1. amorphous In76Al14Hf10 oxide: ML-r2SCAN+rVV10 (remark: a learned potential made the glass) density 6.8 g/cm3
2. (1 0 0)-oriented Tb2GeTe4 surface (#12): ML-r²SCAN (remark: 4f levels left out) IP 5.2 eV
3. Mg3Sb2 (P-3m1), interstitial Li: ML-HSE (remark: further charges may be stable) transition level ε(+1/0) measured from the VBM 0.6 eV
4. Sr4Ba2C9 (#12): ML-HSE estimated energy band gap 1.1 eV
5. (1 0 1)-oriented Ni2YAs2 surface (#129): ML-r²SCAN specific surface energy 1.1 J/m²
6. Au4IrMg4O10 (#74): ML-r2SCANh (remark: without LO-TO splitting) highest Γ-point phonon frequency 714 cm⁻¹
7. SnNi3 (#194), neutral Ni monovacancy, Ni-rich chemical potentials: ML-r²SCAN formation energy 0.7 eV
8. BiNa2Li (#225): ML-r2SCAN+rVV10, quasi-harmonic to first order r2SCAN-calculated average linear thermal expansivity at room temperature 37 ppm/K
9. film of Ru4Si3(001) [Pnma] on LaYO3(100) [Pnma]: ML-r2SCAN+rVV10 (remark: this method failed a lab check) ideal work of separation 1.9 J/m²
10. SnCu8Mg3 (#156): ML-r²SCAN estimated energy band gap 0.0 eV
11. Ge2Pb6S8O (#216): ML-r²SCAN E_form -0.6 eV per atom
12. amorphous C59Cu41 at 2.189 g/cm³: ML-r2SCAN+rVV10 (remark: a learned potential made the glass) Young's modulus (Y) 156 GPa
13. junction between In0.1875Al0.625Ga0.1875N and AlGaN (Al fraction 0.1875) on GaN(0001): ML-HSE06 with spin–orbit coupling (remark: this method failed a lab check) band offset VBM(first layer) − VBM(second layer) -0.1 eV
14. amorphous Si48Y33Sr19 oxynitride with 35% N: ML-r²SCAN (remark: a learned potential made the glass) energy of formation -2.6 eV per atom
15. Ni5In3 (#55), pair of Ni_In and In_Ni antisite defects, charge: 0: ML-r²SCAN swap energy ΔE_swap for two nearby atoms 1.2 eV
16. junction between AlAsSb (Sb fraction 0.4375) and SiGe (Ge fraction 0.5) on Ge(110): ML-HSE06 with spin–orbit coupling (remark: this method failed a lab check) band offset CBM(second layer) − CBM(first layer) 0.1 eV
17. (1 0 2)-oriented W2Mo surface (#62): an ML model of the study of adsorption in HSE06+D4 (starting from r2SCAN's structures) HSE06-D4 E_ad of O -2.0 eV
18. CdTe3Se (#112): ML-r2SCAN+rVV10, quasi-harmonic to first order r2SCAN-calculated average linear thermal expansivity at room temperature 16 ppm/K
19. 1L-GaTe/Rh(100): ML-r2SCAN+rVV10 unrelaxed W_sep 1.6 J/m²
20. Hf2Ga3 on InAlAs2(001): ML-r²SCAN interfacial energy 0.6 J/m²
21. a-Te0.61Sb0.28Ge0.11: ML-r2SCAN+rVV10 (remark: a learned potential made the glass) formation energy E_f 0.0 eV per atom
22. NiRu5 (#229): ML-r²SCAN bulk modulus B_0 305 GPa
23. amorphous Se93Ti7 oxide: ML-r²SCAN (remark: a learned potential made the glass) energy of formation -1.5 eV per atom
24. a-Al0.8Nb0.2O2.5/GaN gate stack: ML-r2SCAN with hybrid band edges (remark: a learned potential made the glass; this method failed a lab check) electron tunneling barrier 2.1 eV
25. SrZrO3/KTaO3 on PbZrO3(001): an ML model of a dielectric-dependent hybrid with spin–orbit coupling (remark: this method failed a lab check) band offset VBM(first layer) − VBM(second layer) -0.6 eV
26. (11-24)-oriented BaGaBO3F2 surface (#190): ML-r²SCAN specific surface energy 0.8 J/m²
27. film of BaTiO3(100) [P4mm] on Ba2SnO4(001) [I4/mmm]: ML-r2SCAN+rVV10 (remark: this method failed a lab check) ideal work of separation 2.9 J/m²
28. LaY7S12 (C2/c), V on La's site: ML-HSE (remark: further charges may be stable) transition level ε(+1/0) measured from the VBM 0.6 eV
29. ThNb4N3 (#166): ML-r2SCAN, from the Fermi surface directionally averaged Drude plasma energy 3.8 eV
30. Y(0001) on Li3PO4(110) (lithiophosphate structure): ML-r2SCAN+rVV10 (remark: this method failed a lab check) ideal work of separation 0.8 J/m²
31. Mo2Cs2O7 (#2): ML-r²SCAN E_form -2.3 eV per atom
32. TiYSbO6 (#149): ML-r²SCAN E_form -2.9 eV per atom